{"compound": "Ca2Al2SiO7", "space_group": "#4", "method": "ML-r2SCAN meta-GGA", "modulus of rigidity [GPa]": 52}
{"compound": "Ag7Zr6F31", "space_group": "R-3", "method": "ML-HSE06 hybrid DFT", "ε_inf": 2.72}
{"compound": "In0.8125Ga0.1875As0.875Sb0.125–In0.5625Ga0.4375As0.5625Sb0.4375 heterointerface, (001) orientation, at the in-plane lattice constant of InP", "method": "ML-HSE06+SOC", "remark": "this method failed a lab check", "valence band offset ΔEv (positive if lower in In0.5625Ga0.4375As0.5625Sb0.4375) [eV]": -0.26}
{"compound": "gallium nitride–InxAl1−xN (x = 0.3125) heterointerface, (0001) orientation, at the in-plane lattice constant of Al0.625Ga0.375N", "method": "ML-HSE06+SOC", "remark": "this method failed a lab check", "valence band offset ΔEv (positive if lower in In0.3125Al0.6875N) [eV]": -0.01}
{"compound": "Zr2CoNi", "space_group": "P21/m", "method": "ML-r²SCAN, quasi-harmonic to first order", "mean linear thermal expansion coefficient at room temperature from r2SCAN [ppm/°C]": 8.8}
{"compound": "Co2NiPdSi4", "space_group": "#166", "method": "ML-r2SCAN meta-GGA", "ħω_p [eV]": 5.12}
{"compound": "KCaSbSe4", "space_group": "#62", "method": "ML-r²SCAN+rVV10", "incompressibility [GPa]": 22.8}
{"compound": "In0.5Al0.1875Ga0.3125As–Hg0.1875Cd0.5Mg0.3125S heterointerface, (001) orientation, at the in-plane lattice constant of Zn0.375Cd0.625Se", "method": "ML-HSE06+SOC", "remark": "this method failed a lab check", "valence band offset ΔEv (positive if lower in Hg0.1875Cd0.5Mg0.3125S) [eV]": 1.28}
{"compound": "As2Te2S", "space_group": "#166", "system": "point defect Vac_Te", "method": "ML-HSE06 hybrid DFT", "remark": "further charges may be stable", "trap level Et − Ev (0/−1) [eV]": 0.41}
{"compound": "Fm-3m NbN(100) on F-43m CdS(110)", "method": "ML-r²SCAN+rVV10", "remark": "this method failed a lab check", "work of separation W_sep [J/m²]": 0.95}
{"compound": "Te2O5F2", "space_group": "P-421c", "system": "(110) surface", "method": "ML-r²SCAN+rVV10", "surface formation energy [J/m²]": 0.54}
{"compound": "Ge3Zn2O", "space_group": "#213", "method": "ML-r2SCAN meta-GGA", "estimated band gap Eg [eV]": 0.00}
{"compound": "a-Si0.61Al0.33La0.06O0.98N0.55", "method": "ML-r2SCAN meta-GGA", "remark": "a learned potential made the glass", "estimated Eg (with band tails) [eV]": 3.31}
{"compound": "Bi", "space_group": "#166", "system": "dilute limit of Mn doping", "method": "ML-r²SCAN+rVV10", "ΔH_sol (elemental solute reference) [eV]": 1.04}
{"compound": "Ta7Mo2Ga3 (201)", "space_group": "#131", "method": "ML-r2SCAN meta-GGA", "surface formation energy [J/m²]": 2.39}
{"compound": "HfZr2O9", "space_group": "R-3c", "method": "ML-r2SCAN meta-GGA", "lattice contribution to the thermal conductivity at room temperature (directional average, single isotope per element, r2SCAN + BTE) [W/(m K)]": 3.9}